Estimates, from a fitted model

compound | ML-estimated thermal conductivity [W/m·K]
Rb4PbCl6: 0.473
Al1.3Si0.7Ru: 12.3
AgSn0.62Bi0.38Se2: 0.374
EuS2: 2.52
HoCr2As3: 3.13
Fe3As: 8.2
Ca2.93Fe0.07Al2Si3O12H0.28 [Ia-3d]: 6.2
Ga2Ni: 73
SmOSbSe2: 1.46
YbNiF3: 2.81
Ca4NdB3S10: 1.20
CsKF2: 1.23
KMn3B5Se11: 2.57
YbMo2S4: 2.91
In3Ba5F19: 1.74
Pr3Rh5O12: 5.1